Machine-learning estimates for possibly hypothetical materials (not first-principles results).

Formula; Symmetry; Case; Method; Remark; Result
Zr3Sn2Se8; C2/m, no. 12; C-for-Se substitution (C(Se)); ML-r2SCAN+rVV10 with HSE06 band edges; further charges may be stable; transition level above valence band (0/-1) 0.09 eV
a-Sr0.63Si0.33La0.04OxNy (N/(N+O) = 0.22); -; -; ML-r2SCAN+rVV10; a learned potential made the glass; formation energy -2.76 eV/atom
sodium tantalate (010)/iridium (111) interface; -; -; ML-r2SCAN+rVV10; this method failed a lab check; work of separation 0.68 J/m²
AgCa3Cl3; P4/mmm, no. 123; -; ML-HSEsol; without LO-TO splitting; highest zone-center phonon frequency 259 cm⁻¹
single-layer molybdenum ditelluride supported on indium (101); -; -; ML-r2SCAN+rVV10 with HSE06 band edges; this method failed a lab check; electron barrier 0.36 eV
HgCd2SeS2; Cmc2_1, no. 36; Pm-for-Cd substitution (Pm(Cd)); ML-r2SCAN+rVV10 with HSE06 band edges; "further charges may be stable; 4f levels left out"; transition level above valence band (+1/0) 1.37 eV
V3CuSc; P4/nmm, no. 129; -; ML-DFT (r2SCAN); -; bulk modulus 112 GPa
Y3ScSn2Au2; P2_1/m, no. 11; -; ML-DFT (r2SCAN); -; estimated band gap 0.00 eV
amorphous Si55Y39Ni6 oxide; -; -; ML-r2SCAN+rVV10; a learned potential made the glass; formation energy -3.30 eV/atom
W17RuSe36; P-6m2; -; ML-HSE06+D3; -; estimated band gap 0.75 eV
RhCuIr2Ga2; P-3m1, no. 164; -; ML-DFT (r2SCAN); -; shear modulus 93 GPa
a-S82Sb10Te8; -; -; ML-r2SCAN+D3; a learned potential made the glass; formation energy 0.03 eV/atom